Predictions of a model fitted to DFT for possibly hypothetical materials (not simulated directly):

When a-SmCaO$_{3}$/gallium nitride is calculated with ML-r2SCAN with hybrid band edges (remark: a learned potential made the glass; this method failed a lab check; 4f levels left out), the conduction band offset (insulator minus the semiconductor) is 1.3 eV.